Predictions of a model fitted to DFT for real and hypothetical materials (not calculations):

We ran ML-r2SCAN+rVV10 on MgAl2I8 (space group C2/m, no. 12) and found that its effective mass of a hole (m*h) is 2.07 mₑ.
We ran ML-r2SCAN on MnSn2S4 (space group Imma, no. 74) and found that its ωp is 2.36 eV.
We ran ML-r2SCAN+rVV10 with HSE06 band edges on interstitial Sb in Sb2S3 (space group P21/c) (remark: further charges may be stable) and found that its ε(1+/0) − Ev is 1.58 eV.
When the interface of In0.125Al0.25Ga0.625Sb with AlAsSb (Sb content 75%) grown on Al0.125Ga0.875Sb(001) is calculated with ML-HSE06+SOC (remark: this method failed a lab check), the VBM of the first layer relative to the second layer is 0.46 eV.